Approximate values from a learned model for real and hypothetical materials (not first-principles results)

Calculations on the ZnO(0001)/PtGa2 interface with ML-r²SCAN with HSE06 band edges (remark: this method failed a lab check) yield an Ec − EF at the interface of -0.1 eV.

Calculations on the c-BN(001)/YPt3 interface with ML-r²SCAN with HSE06 band edges (remark: this method failed a lab check) yield an Ec − EF at the interface of 3.9 eV.

Calculations on the AlGaN2(000-1)/Ta2B interface with ML-r²SCAN with HSE06 band edges (remark: this method failed a lab check) yield an Ec − EF at the interface of 1.2 eV.

With ML-r²SCAN with HSE06 band edges, we obtain for the GaP(001)/ZrNi interface (remark: this method failed a lab check) an Ec − EF at the interface of 1.0 eV.

With ML-r²SCAN with HSE06 band edges, we obtain for the 3C-SiC(001)/BaSi interface (remark: this method failed a lab check) an Ec − EF at the interface of 0.4 eV.

Calculations on the AlN(0001)/NiAl interface with ML-r²SCAN with HSE06 band edges (remark: this method failed a lab check) yield an Ec − EF at the interface of 2.7 eV.

With ML-r²SCAN with HSE06 band edges, we obtain for MgIr2 on Si(110) (remark: this method failed a lab check) an Ec − EF at the interface of 0.6 eV.

Calculations on the AlAs(001)/PdSn interface with ML-r²SCAN with HSE06 band edges (remark: this method failed a lab check) yield an Ec − EF at the interface of 0.9 eV.

With ML-r²SCAN with HSE06 band edges, we obtain for AuSb2 on ZnO(0001) (remark: this method failed a lab check) an Ec − EF at the interface of -0.3 eV.

With ML-r²SCAN with HSE06 band edges, we obtain for the Si(110)/YGa6 interface (remark: this method failed a lab check) an Ec − EF at the interface of 0.5 eV.

With ML-r²SCAN with HSE06 band edges, we obtain for PtTe2 on O-terminated diamond(110) (remark: this method failed a lab check) an Ec − EF at the interface of 3.1 eV.

Calculations on the ZnO(10-10)/Au2Pb interface with ML-r²SCAN with HSE06 band edges (remark: this method failed a lab check) yield an Ec − EF at the interface of 0.1 eV.

With ML-r²SCAN with HSE06 band edges, we obtain for Ti2Cu3 on SiGe(110) (remark: this method failed a lab check) an Ec − EF at the interface of 0.6 eV.

With ML-r²SCAN with HSE06 band edges, we obtain for the β-Ga2O3(100)/ReB2 interface (remark: this method failed a lab check) an Ec − EF at the interface of 0.2 eV.

Calculations on the F-terminated diamond(110)/Mo2B interface with ML-r²SCAN with HSE06 band edges (remark: this method failed a lab check) yield an Ec − EF at the interface of 0.9 eV.

Calculations on the InAs(001)/YRh5 interface with ML-r²SCAN with HSE06 band edges (remark: this method failed a lab check) yield an Ec − EF at the interface of -0.5 eV.

Calculations on the 6H-SiC(0001)/ZrOs interface with ML-r²SCAN with HSE06 band edges (remark: this method failed a lab check) yield an Ec − EF at the interface of 1.1 eV.

With ML-r²SCAN with HSE06 band edges, we obtain for YGa6 on Ga2AsSb(001) (remark: this method failed a lab check) an Ec − EF at the interface of -0.1 eV.

Calculations on Ti2Ga3 on AlGaN2(000-1) with ML-r²SCAN with HSE06 band edges (remark: this method failed a lab check) yield an Ec − EF at the interface of 1.7 eV.

Calculations on NbPtSi on AlN(000-1) with ML-r²SCAN with HSE06 band edges (remark: this method failed a lab check) yield an Ec − EF at the interface of 2.4 eV.

With ML-r²SCAN with HSE06 band edges, we obtain for AuPb2 on Si(001), with segregated Ga (remark: this method failed a lab check) an Ec − EF at the interface of 0.7 eV.

With ML-r²SCAN with HSE06 band edges, we obtain for the AlN(0001)/Zr3Au interface (remark: this method failed a lab check) an Ec − EF at the interface of 2.7 eV.

Calculations on FeCo2Ga on H-terminated diamond(001) with ML-r²SCAN with HSE06 band edges (remark: this method failed a lab check) yield an Ec − EF at the interface of 4.9 eV.

Calculations on the Ge(111)/BaGe6 interface with ML-r²SCAN with HSE06 band edges (remark: this method failed a lab check) yield an Ec − EF at the interface of 0.7 eV.